A fitted model's guesses for real and hypothetical materials (not calculations)

crystal  space group  theory  predicted bandgap [eV]
Tl$_2$SrInCl$_5$  Cmc2$_1$, no. 36  ML-HSE06  3.26